crystal & theory & remark & total dielectric constant (electronic + ionic) \\
\hline
a-(Al$_{2}$O$_{3}$)$_{0.654}$(B$_{2}$O$_{3}$)$_{0.269}$(HfO$_{2}$)$_{0.077}$ & ML-DFT (r2SCAN) & a learned potential made the glass & 8 \\
amorphous Ti74Ta26 oxide & ML-DFT (r2SCAN) & a learned potential made the glass & 27 \\
a-(ZnO)$_{0.54}$(Ga$_{2}$O$_{3}$)$_{0.248}$(B$_{2}$O$_{3}$)$_{0.212}$ & ML-DFT (r2SCAN) & a learned potential made the glass & 10 \\
a-(SiO$_{2}$)$_{0.726}$(In$_{2}$O$_{3}$)$_{0.274}$ & ML-DFT (r2SCAN) & a learned potential made the glass & 8 \\
a-Al$_{0.59}$Si$_{0.41}$O$_{0.732}$N$_{0.649}$ & ML-DFT (r2SCAN) & a learned potential made the glass & 9 \\
a-(TiO$_{2}$)$_{0.72}$(BaO)$_{0.28}$ & ML-DFT (r2SCAN) & a learned potential made the glass & 22 \\
amorphous Ti43Ga34In23 oxide & ML-DFT (r2SCAN) & a learned potential made the glass & 19 \\
a-P$_{23}$Se$_{20}$S$_{57}$ (at.%) & ML-DFT (r2SCAN) & a learned potential made the glass & 6.6 \\
a-(HfO$_{2}$)$_{0.813}$(B$_{2}$O$_{3}$)$_{0.099}$(GeO$_{2}$)$_{0.088}$ & ML-DFT (r2SCAN) & a learned potential made the glass & 15 \\
a-(Al$_{2}$O$_{3}$)$_{0.425}$(Nb$_{2}$O$_{5}$)$_{0.345}$(SiO$_{2}$)$_{0.23}$ & ML-DFT (r2SCAN) & a learned potential made the glass & 12 \\
a-(TiO$_{2}$)$_{0.655}$(Ta$_{2}$O$_{5}$)$_{0.13}$(HfO$_{2}$)$_{0.215}$ & ML-DFT (r2SCAN) & a learned potential made the glass & 25 \\
amorphous Hf$_{0.43}$Ba$_{0.35}$Ti$_{0.22}$O$_{1.65}$ & ML-DFT (r2SCAN) & a learned potential made the glass & 16 \\